These calculated values have been blurred a little, so none is exact

Within approximate r²SCAN, interstitial Cu diffusion in orthorhombic Si2N2O (neutral charge state, unpaired electrons: 1) is found to have a migration barrier height along [0 0 1] of 0.41 eV.

K migration by the interstitial mechanism in BAs (F-43m) (zinc-blende, charge +1) was studied in approximate r²SCAN, where its E_mig for 3D diffusion equals 1.02 eV.

Interstitial Ru diffusion in hexagonal BN (2+ charge state) was studied in approximate r²SCAN, where its migration barrier within the (0 0 1) plane equals 2.97 eV.

Within approximate r²SCAN, vacancy-assisted diffusion of substitutional Ga on Al sites in corundum Al2O3 (3- charge state) is found to have an E_mig for 3D diffusion of 2.29 eV.

Within approximate r²SCAN, vacancy-assisted diffusion of substitutional Se on Si sites in 4H-SiC (2- charge state) is found to have a migration barrier within the (0 0 1) plane of 5.41 eV.

Within approximate r²SCAN, vacancy-assisted diffusion of substitutional Si on Rh sites in fcc Rh is found to have an E_mig for 3D diffusion of 1.02 eV.

Interstitial Mo diffusion in bulk 2H-WSe2 (1+ charge state, unpaired electrons: 5) was studied in approximate r²SCAN, where its migration barrier within the (0 0 1) plane equals 0.39 eV.

Interstitial W diffusion in zinc-blende GaP (neutral charge state) was studied in approximate r²SCAN (remark: If the spin changes on the way, to 2 unpaired electrons, the barrier in r2SCAN in the smaller cell could be as low as 2.00 eV; If the spin changes on the way, to 4 unpaired electrons, the barrier in r2SCAN could be as low as 1.76 eV; If the spin changes on the way, to 4 unpaired electrons, the barrier in HSE06 could be as low as 1.84 eV), where its E_mig for 3D diffusion equals 2.41 eV.

Interstitial In diffusion in rhombohedral LaAlO3 (1+ charge state) was studied in approximate r²SCAN (remark: r2SCAN's barrier changed by -0.31 eV from the smaller supercell to the larger, so it may not be converged in the cell's size), where its migration barrier within the (0 0 1) plane equals 0.59 eV.

Interstitial S diffusion in rock-salt MgO (neutral charge state) was studied in approximate r²SCAN, where its E_mig for 3D diffusion equals 0.98 eV.

Vacancy-assisted diffusion of substitutional F on O sites in polar orthorhombic HfO2 (3+ charge state) was studied in approximate r²SCAN (remark: The guest and the vacancy have formal charges of one sign, so they may repel, and be kept together only by the definition), where its migration barrier height along [0 0 1] equals 0.71 eV.

Se migration by the vacancy mechanism in AlAs (F-43m) (zinc-blende, on As's site, paired with a vacancy of As, charge +2) was studied in approximate r²SCAN (remark: The guest and the vacancy have formal charges of one sign, so they may repel, and be kept together only by the definition), where its E_mig for 3D diffusion equals 2.5 eV.

Within approximate r²SCAN, vacancy-assisted diffusion of substitutional Ga on Zr sites in rock-salt ZrN (remark: The lowest form has the vacancy as far from the guest as the definition allows, so they may repel, and be kept together only by the definition) is found to have an E_mig for 3D diffusion of 3.52 eV.

Interstitial Mn diffusion in diamond-cubic Si (1+ charge state, unpaired electrons: 4) was studied in approximate r²SCAN, where its E_mig for 3D diffusion equals 0.84 eV.

Within approximate r²SCAN, interstitial He diffusion in fcc Ni is found to have an E_mig for 3D diffusion of 0.03 eV.

Within approximate r²SCAN, interstitial Pt diffusion in fluorite-type CaF2 (neutral charge state) is found to have an E_mig for 3D diffusion of 0.76 eV.